Estimates from a network trained on simulations (not simulated directly)

ML-r2SCAN meta-GGA run on monoclinic Sr2YNpN4 [P2/m, #10] finished: me* = 0.84 m_0
ML-r2SCAN+U run on tetragonal Y3VCr3Cu2O15 [I4_1/amd, #141] finished: me* = 4.9 m_0
ML-r2SCAN+rVV10 run on triclinic ordered Rb0.5K2.5P [P1, #1] finished: me* = 0.222 m_0
ML-r2SCAN+rVV10 run on tetragonal FrMg4P3 [P4/mmm, #123] finished: me* = 0.37 m_0
ML-r2SCAN+rVV10, without spin-orbit coupling, over all directions run on monoclinic Cd2Sr2Te3Se [C2, #5] finished: me* = 0.223 m_0
ML-r2SCAN meta-GGA run on orthorhombic TlCoO2 [Cmc2_1, #36] finished: me* = 3.1 m_0
ML-r2SCAN meta-GGA run on Sr29Sm2O32 [I4/mmm] finished: me* = 0.54 m_0
ML-r2SCAN meta-GGA run on triclinic Rb4PtSi2O7 [P-1, #2] finished: me* = 2.33 m_0
ML-r2SCAN+U run on tetragonal Ra2NbCrO6 [I4/mmm, #139] finished: me* = 0.75 m_0
ML-r2SCAN meta-GGA run on monoclinic RbTmP4O12 [P2_1/c, #14] finished: me* = 0.52 m_0
ML-r2SCAN+rVV10 run on MgAl2TeSe3 [P1] finished: me* = 0.32 m_0
ML-r2SCAN meta-GGA run on orthorhombic Na3InSeS2 [Cmcm, #63] finished: me* = 0.29 m_0